Estimated by a model fitted to DFT

Compound; Method; Work of separation [J/m²]
Mo3Te4(10-11)/Nb(110); ML-predicted r2SCAN+rVV10; 2.24